Rough figures, taken from calculations and perturbed at random

With approximate HSE06, we obtain for Sb on Si's site next to interstitial N in silicon a (+1/0) level measured from the valence band maximum of 0.65 eV.
Calculations on the Sr_Hf-Cu_i complex in monoclinic HfO2 with approximate HSE06 yield a binding energy for Sr_Hf(-2) + Cu_i(+2) → Sr_Hf–Cu_i(0) of 1.61 eV.
With approximate HSE06, we obtain for the 1NN complex of a single Sn atom replacing Ga with substitutional Mg on the Ga site in wurtzite GaN an energy released by the reaction Mg_Ga(-1) + Sn_Ga(+1) → Mg_Ga–Sn_Ga(0) of 0.58 eV.
Calculations on a complex of Ca replacing an Al atom and a V_Al vacancy in α-Al2O3 with approximate HSE06 (remark: Ca_Al–v_Al(+1) can rearrange into a lower defect; a lower state of Ca_Al–v_Al(+1) may be missing; Ca_Al–v_Al(0) can rearrange into a lower defect; Ca_Al–v_Al can rearrange into a lower defect) yield a ε(+1/0) above the valence band maximum of 1.25 eV.